Machine-learning estimates, not calculations

Compound, Symmetry, Case, Theory, Remark, Result
Al2O3, -, "Ba_Al–V_Al complex in the -4 charge state, θ-phase", ML-estimated HSE06, -, activation energy for migration 2.85 eV
hexagonal La2O3, -, N on O's site next to interstitial N, ML-HSE06, -, charge-neutral pair binding energy 1.33 eV
rhombohedral YOF, -, Hf atom at an interstitial site with charge +1, ML-estimated HSE06, -, migration barrier 1.79 eV
InGaZnO4, P2/m, "Br on O's site next to Ca on Ga's site, an ordered alloy", ML-estimated HSE06, shallow levels aren't counted, thermodynamic +3/+2 level above the valence band 0.28 eV
germanium, -, Co interstitial with charge 0, surrogate r2SCAN, -, hopping barrier for long-range diffusion 0.13 eV
tetragonal GeO2, -, Mg-on-Ge substitution with substitutional In on the Ge site as its nearest neighbour, estimated HSE06, shallow levels aren't counted, transition level above valence band (-1/-2) 1.39 eV
zinc-blende InP, -, missing phosphorus atom paired with interstitial lithium, surrogate HSE06, shallow levels aren't counted, +2/0 thermodynamic level (from VBM) 0.79 eV
cubic CdTe, -, complex of nitrogen at a tellurium site and substitutional silicon on the tellurium sublattice, ML-predicted HSE06, shallow levels aren't counted, E(+1/-1) − E_VBM 0.41 eV
"zircon, ZrSiO4", -, +1 state of diffusing In interstitials, surrogate r2SCAN, -, rate-limiting migration barrier 0.19 eV
C, Fd-3m, Si substituting for C next to the F-on-C substitution, ML-estimated HSE06, shallow levels aren't counted, transition level above valence band (0/-1) 3.18 eV
silicon, -, Ta interstitial in charge state +2, estimated r2SCAN, -, energy barrier for diffusion (excluding formation) 2.37 eV
alpha-SnO, P4/nmm, single C atom replacing O as a nearest neighbour of the B-on-Sn substitution, ML-HSE06, -, fixed-charge binding energy for B_Sn(-1) + C_O(0) → B_Sn–C_O(-1) 0.64 eV
Al, Fm-3m, "copper migration by the vacancy mechanism, fcc, on Al's site, paired with a vacancy of Al", ML-r2SCAN, -, hopping barrier for long-range diffusion 0.76 eV
2H-AlN, -, substitutional Nb on the Al site with the Ta-on-Al substitution as its nearest neighbour, estimated HSE06, -, binding energy of the +4 complex -1.85 eV
3C-SiC, -, single Sc atom replacing C in the first coordination shell of the Ag_C substitutional defect, surrogate HSE06, shallow levels aren't counted, ε(+1/0) − E_V 1.15 eV
CuAu-I ordered InGaAs2, P-4m2, "Na on Ga's site next to Si on As's site, an ordered alloy", surrogate HSE06, -, binding energy (positive if they attract) (Na_Ga(0) + Si_As(-1) → Na_Ga–Si_As(-1)) 0.36 eV
c-BN, -, In on B's site next to P on B's site, ML-HSE06, shallow levels aren't counted, E(+2/0) − E_VBM 4.2 eV
molybdenite (MoS2), P63/mmc, missing S atom beside Ga substituting for Mo, surrogate HSE06, shallow levels aren't counted, -1/-2 level relative to the VBM 0.64 eV
Ag, Fm-3m, "Pd migration by the vacancy mechanism, fcc, on Ag's site, paired with a vacancy of Ag", ML-predicted r2SCAN, -, migration enthalpy 0.73 eV
zinc-blende AlAs, -, interstitial Mn beside Zn substituting for Al, ML-predicted HSE06, -, binding energy of the pair in charge state -1 0.17 eV
HfZrO4, Pc, "one Y atom in place of a host Zr atom directly beside the V_Zr defect, an ordered alloy", ML-HSE06, -, binding energy (attraction positive) for Y_Zr(-1) + v_Zr(-4) → Y_Zr–v_Zr(-5) -0.43 eV
zinc-blende GaAs, -, complex of Cd at a Ga site and Sn in place of one Ga atom, ML-HSE06, -, binding energy with the Fermi level at the valence band's top 0.27 eV
bixbyite Sc2O3, -, first-neighbour pair formed by the Li interstitial and one Sn atom in place of a host Sc atom, ML-HSE06, shallow levels aren't counted, CBM-referenced depth of ε(0/-2) 0.14 eV
SrTiO3, -, "interstitial H atoms [-1], tetragonal", ML-predicted HSE06, -, activation energy for migration 0.81 eV